Machine-learning estimates, not calculations

When a complex of substitutional beryllium on the zinc sublattice and a Zn_Ga substitution in InGaZnO4 in P2/m (an ordered alloy) is calculated with ML-HSE06 (remark: shallow levels aren't counted), the position of the +1/0 level above the VBM is 0.31 eV. When the first-neighbour pair formed by the Na-on-Ga substitution and a single C atom replacing O in β-Ga2O3 is calculated with estimated HSE06 (remark: shallow levels aren't counted), the E(0/-1) − E_VBM is 3.39 eV. We ran estimated HSE06 on the K interstitial adjacent to the Cr_i defect in bixbyite In2O3 in Ia-3 (remark: shallow levels aren't counted) and found that its thermodynamic charge transition level (+3/+2) from the valence band is 1.82 eV. When S substituting for O and Na on the Al sublattice on neighbouring sites in theta-Al2O3 is calculated with surrogate HSE06 (remark: shallow levels aren't counted), the thermodynamic +3/+2 level above the valence band is 1.12 eV.